Estimates, from a fitted model

# ML-estimated band gap [electron-volts]; ML-estimated Vickers hardness H_V [GPa]; ML-estimated Debye temperature [kelvins]; ML-estimated ΔH_f [eV/atom]
NiIn2S3.98Se0.02: 1.32 3.2 243 -0.68
Na2SiS3: 3.76 1.5 288 -1.23
Na0.42Li13.58Cr2N8O: 2.17 5.3 658 -0.85
CaAsS3: 2.56 1.7 277 -1.06
MgNb3AgSe2O13: 3.09 6.0 371 -2.08
Lu2Se4Sr: 2.32 2.6 222 -2.13
GdMn0.95Co0.05PO: 0.83 5.1 304 -2.13
SrSbBrO2 (I4/mmm): 3.43 2.0 229 -2.20